Estimates, from a fitted model

Columns: ML-estimated band gap [eV]; ML-estimated formation enthalpy [eV/atom]; ML-estimated melting point [K]; ML-estimated characteristic Debye temperature [kelvin]; ML-estimated polycrystalline bulk modulus [GPa]
AgZn2GaSe3.2Te0.8 1.69 -0.62 1282 228 55
Cs4ScBiCl12 3.39 -1.93 888 145 13.4
Mg0.4Ga1.6Se3 (space group #12) 2.58 -0.90 1249 231 42.6
PtGeSe3 (space group #12) 1.42 -0.39 1083 184 31.2
Rb2TiBr2H4 (space group #225) 2.58 -0.93 800 186 16.5
La0.8Gd0.2TaO4 4.62 -3.52 2146 398 153
Bi1.14Sb0.86SnTe4 0.22 -0.25 860 160 34.1
Sr2Hf2CdSb2O12 4.09 -2.74 2029 435 147
SmIn3Te6 0.67 -0.73 1062 168 31.1
Al1.26Ga0.74S3 3.46 -1.26 1319 361 49.3
CuC0.952S0.99N0.952Br0.01 3.83 0.16 763 261 39.6
Zn0.76Mn0.24Se 2.80 -0.86 1523 249 61
Sr1.86Cr1.14O4 0.42 -2.82 1861 477 142
KBe2BBr2O3 (space group #155) 7.16 -2.47 1138 321 34.7
Sr3Sn2S7 2.26 -1.50 1333 253 41.6
Mo0.06Ge0.94O2 3.99 -1.94 1424 481 94